Estimates, from a fitted model

Columns: ML-estimated band gap [eV]; ML-estimated bulk modulus K [GPa]; ML-estimated Debye temperature Θ_D [kelvin]
Ba2As0.71Sb1.29S5: 1.83 31.2 212
Pb0.8Hg0.2Se: 0.41 51 157
RbMnO0.08C2.92N3: 3.02 27.1 252
Ba2AlSbO6: 3.82 169 519
Ba3Fe2(PO4)4: 2.63 71 390
K2Ag4Pt3Cl12O24: 2.58 26.3 191
GaSmS3: 2.45 72 299
In0.8Ga0.4As0.2P0.6: 0.97 60 260
Fe1.4Sb0.6O4: 1.96 213 608
GaAsS3: 2.50 22.4 226
Li3LaO4: 4.19 91 510
KZnBe2B2O6Cl: 6.45 55 457
CeNbSe4: 1.09 60 221
Rb3TaS4: 3.35 17.3 152
SnAlBC1.6N2.4: 2.89 74 451
BaAg2SiSe2.85As0.15S: 1.95 42.7 187
FeCu2SiSe4: 1.79 70 255
Cu1.07Al1.746Fe0.194O4 (space group Fd-3m): 2.47 204 688
Ta0.5Nb0.5GaO4 (space group P2/c): 4.20 215 524
Ca2Hf2SiAs4O18: 5.10 96 433
Mg0.8Ca0.2S: 4.56 70 490
SnH8C3Br4N6: 3.10 10.0 184
Nd3Mg0.5SiS5.6O1.4: 2.88 77 317
Ga2HgTe4 (space group P-42m): 1.18 33.2 178